Surrogate-model predictions

- I4/mcm W5Si3(100) on top of Fm-3m K2PtCl6(100): surrogate r2SCAN+rVV10 (remark: this method failed a lab check: work of separation) work of separation 1 J/m²
- cubic CeO$_2$(110)/perovskite GdGaO$_3$(100): surrogate r2SCAN+rVV10 work of separation 1.87 J/m²